Machine-learning estimates, not calculations

Pm-3m TaIr3(111) on Im-3m Na(110) by surrogate r²SCAN+rVV10 -> work of interfacial separation 1.7 J/m²
I-4 Zr3Te(101) on P63/mmc WSe2(0001) by surrogate r²SCAN+rVV10 (remark: this method failed a lab check: work of separation) -> work of interfacial separation 0.8 J/m²